Estimates from a network trained on simulations for materials that may not exist

When amorphous Al81Sc19 oxynitride with 36% N is calculated with an ML model of a learned potential, the mass density ρ_m is 3.18 g/cm³.
When tetragonal MoO2(001) deposited on GaSb(110) is calculated with ML-r2SCAN+rVV10 with HSE06 band edges (remark: this method failed a lab check), the n-type barrier height is 0.60 eV.
When 1L-MoSSe (Se side down) supported on HfTe2 is calculated with ML-r2SCAN+rVV10, the unrelaxed work of adhesion is 0.26 J m⁻².
We ran ML-DFT (r2SCAN) on Mg2TeSe (P4/mmm) and found that its predicted bandgap is 1.22 eV.
We ran ML-DFT (r2SCAN) on the CdSe(0001)–TiIr interface and found that its energy per unit interface area is 0.26 J m⁻².
When the AlAs0.5Sb0.5/In0.5Ga0.5As heterojunction on a (001) InP substrate is calculated with ML-HSE06 + SOC (remark: this method failed a lab check), the conduction band offset E_c(In0.5Ga0.5As) − E_c(AlAs0.5Sb0.5) is -0.86 eV.
When InZnCr2 (P1) is calculated with ML-DFT (r2SCAN), the bulk modulus K is 84 GPa.
When glassy Si0.78Al0.22O1.67N0.15 is calculated with ML-DFT (r2SCAN) (remark: a learned potential made the glass), the formation energy per atom is -2.76 eV/atom.